Estimated by a model fitted to DFT

ML-predicted DFT-HSE06 predicts that a substitutional Na impurity at the Mg site adjacent to a substitutional In impurity at the Mg site (NaMg–InMg) in MgO has a pair binding energy (positive if bound) for neutral pair from neutral constituents of 6.2 eV.
ML-DFT-HSE06 gives a substitutional Sb impurity at the Si site adjacent to a substitutional P impurity at the Si site (SbSi–PSi) in α-quartz SiO2 a pair binding energy (positive if bound) for Fermi level at the conduction band minimum of 0.7 eV.
ML-DFT-HSE06 gives Cd on Hf's site next to In on Hf's site in monoclinic HfO2 (P21/c) a pair binding energy (positive if bound) for Cd_Hf^0 + In_Hf^0 -> (Cd_Hf–In_Hf)^0 of 0.77 eV.
ML-DFT-HSE06 gives Ga on Si's site next to Ti on Si's site in β-Si3N4 (P63/m) a pair binding energy (positive if bound) for Ga_Si^-1 + Ti_Si^0 -> (Ga_Si–Ti_Si)^-1 of 0.02 eV.
ML-estimated DFT-HSE06 gives a substitutional Sc impurity at the Al site adjacent to a substitutional Mg impurity at the Al site (ScAl–MgAl) in α-Al2O3 a pair binding energy (positive if bound) for Mg_Al^+1 + Sc_Al^+1 -> (Mg_Al–Sc_Al)^+2 of 0.1 eV.
ML-predicted DFT-HSE06 gives a substitutional S impurity at the O site adjacent to a substitutional S impurity at the O site (SO–SO) in hexagonal GeO2 a pair binding energy (positive if bound) for Fermi level at the conduction band minimum of 0.17 eV.